Estimates, from a fitted model

For each compound: ML-estimated band gap [eV]; ML-estimated modulus of rigidity [GPa]; ML-estimated enthalpy of formation from the elements [eV per atom]; ML-estimated heat conductivity [W m⁻¹ K⁻¹]
RbAlCl4: 7.31, 5.5, -2.09, 0.77
K2GeAs2S6: 2.13, 10.8, -0.68, 1.09
K2HO: 4.26, 11.8, -1.18, 2.61
CsPbBr0.7Cl2.3: 2.79, 8.4, -1.61, 0.375
AgAl0.08Ga0.92O2: 2.61, 48.4, -1.52, 4.44
Li3Nb0.04Sb0.96In0.059O4.089: 4.39, 57, -2.13, 3.54
SnO1.88Te0.12: 2.95, 75, -1.85, 16.5
Mg2NiCrO6: 1.63, 60, -2.19, 3.94